tetragonal PtSb2S4(111) slab (I4cm, no. 108)
functional: an ML model of the study of adsorption in HSE06+D4 (starting from r2SCAN's structures)
ΔE_ads of S (HSE06-D4): -0.1 eV

Ba3HfSe5 (C2/c), (110) surface
functional: ML-r²SCAN
F adsorption energy (r2SCAN): -0.5 eV